Machine-learning estimates, not calculations

compound & case & theory & binding energy E_b for Li_Al^{×} + Mg_Al′ -> (Li_Al–Mg_Al)′ (positive if bound) [eV] \\
\hline
corundum (alumina) & Mg_Al–Li_Al center & surrogate HSE06 & 0.38 \\